# Properties predicted by machine learning

ML-DFT (r2SCAN) run on Ir2MoN (#123) finished: ΔHf (incl. SOC) = -0.13 eV/atom
ML-DFT (r2SCAN) run on Sc4AgCu3 (P4/mmm) finished: ΔHf (incl. SOC) = -0.29 eV/atom
ML-r2SCAN+rVV10 run on VAlI3 (#11) finished: ΔHf (incl. SOC) = -0.59 eV/atom
ML-DFT (r2SCAN) run on Fe2Rh4Ru3 (#12) finished: ΔHf (incl. SOC) = -0.02 eV/atom
ML-DFT (r2SCAN) run on Ca2YTaO6 (#7) finished: ΔHf (incl. SOC) = -3.46 eV/atom
ML-r2SCAN+rVV10 run on PdBiAs2 (#91) finished: ΔHf (incl. SOC) = -0.10 eV/atom
ML-r2SCAN+rVV10 run on K2AgBiCl6 (#87) finished: ΔHf (incl. SOC) = -1.53 eV/atom
ML-DFT (r2SCAN) run on Ag2Te2S7 (Imma) finished: ΔHf (incl. SOC) = 0.10 eV/atom